CuCd3O4 (Immm)
functional: ML-r²SCAN+rVV10, without spin-orbit coupling, averaged at 300 K, over all directions
average effective mass of holes: 1.12 m_e

In in the Ni matrix (T = 700 K)
functional: ML-r2SCAN
grain boundary segregation free energy: -0.73 eV